These calculated values have been blurred a little, so none is exact

- monoclinic HfO2 (space group P21/c), vacant O site and the Hf monovacancy side by side: approximate HSE06 (remark: the host may rearrange around v_Hf–v_O(+1); the host may rearrange around v_Hf–v_O(0)) energy of the +1/0 transition above the valence band top 1.55 eV
- α-quartz SiO2 (space group P3221), nearest-neighbour configuration of an extra H atom between lattice sites and a single Si vacancy: approximate HSE06 (remark: v_Si–H_i(-1) may not be converged) ε(0/-1) above the valence band maximum 3.36 eV